Estimates, from a fitted model

Table. ML-estimated band gap [eV].
P<sub>1.95</sub>Te<sub>0.05</sub>Pd<sub>3</sub>S<sub>8</sub> is 2.14
GaAs0.96C0.04 is 1.28
tetragonal Ti<sub>0.6</sub>Si<sub>0.4</sub>O<sub>2</sub> [P4<sub>2</sub>/mnm] is 3.25
Mn0.97In0.03Se is 2.98
As<sub>7</sub>Ba is 0.93
GeK<sub>2</sub>Li<sub>3</sub>P<sub>3</sub> is 1.91
NbSnTe<sub>3</sub> is 0.12
Sc<sub>2</sub>Si<sub>0.3</sub>O<sub>2.7</sub> is 3.49
Bi<sub>2</sub>HO<sub>4</sub>Y is 2.43
Mn<sub>0.6</sub>Ga<sub>2</sub>Pd<sub>0.4</sub>Se<sub>4</sub> is 1.92
tetragonal Sr<sub>2</sub>Ti<sub>0.97</sub>Pb<sub>0.03</sub>O<sub>3</sub>F<sub>2</sub> [P4/nmm] is 3.28
Sr<sub>2</sub>Ni<sub>0.08</sub>Zn<sub>0.92</sub>TeO<sub>6</sub> is 4.09
CuMo<sub>1.9</sub>Ni<sub>0.1</sub>S<sub>4</sub> is 0.67
TbK<sub>2</sub>Br<sub>0.25</sub>Cl<sub>0.75</sub>O<sub>2</sub> is 4.93
P<sub>2</sub>S<sub>6</sub>SbTl is 2.30
Sr3GeSb2S8 is 1.90